None of the values below was calculated or measured; each is a machine-learned estimate of what the named method would yield. Some random noise has been added.

Turning to the Au(001)/IrO2(100) boundary decorated with oxygen at a coverage of 0.80 ML (remark: this method has passed no lab check, and failed one on pairs that react), the surrogate r2SCAN+rVV10 relaxed separation work (lower of the values for leaving the impurity on the film or on the substrate) amounts to 2.2 J/m2.
Q: What is the surrogate r2SCAN relaxed separation work for the Ga(010)/4H-type SiC(11-20) interface with an amount of manganese equivalent to 0.25 ML (remark: not checked against measurements)? A: 1.8 J/m2.
Surrogate r2SCAN | Cu(001)/YOF(0001) with hydrogen at an areal density of 6.7 nm^-2 between film and substrate (remark: not checked against measurements) | relaxed work of separation | 0.24 J/m2
Surrogate r2SCAN+rVV10 predicts the work of separation (relaxed, with the impurity staying on whichever surface gives the lower energy) for the Ni(111)-on-baddeleyite-type ZrO2(001) interface carrying a sheet density of 8.7e14 hydrogen atoms per cm² (remark: this method failed a lab check: a work of adhesion's change between two substrates) to be about 0.97 J/m2.
This section concerns a film of Ir(111) on CaSnO3(001) with 2.2e14 atoms/cm² of sulfur at the interface (remark: this method failed a lab check: a work of adhesion's change between two substrates), whose relaxed separation energy per unit area in surrogate r2SCAN+rVV10 is about 0.9 J/m2.
The surrogate r2SCAN data give the relaxed separation energy per unit area for a layer of Ru(0001) on a substrate of corundum-type In2O3(0001) with 3.8e14 atoms/cm² of boron sandwiched between them (remark: not checked against measurements) as about 1.8 J/m2.
Turning to the In(101)-on-Sr-terminated SrMoO3(001) interface carrying 11.5 atoms of carbon per square nanometre (remark: not checked against measurements), the surrogate r2SCAN relaxed interfacial work of separation amounts to about 0.1 J/m2.
